Compound, Symmetry, Method, Index of refraction at 589 nm
C3 O14 P4 Zn1, #14, ML-r2SCAN shifted to the HSE06 gap, 1.64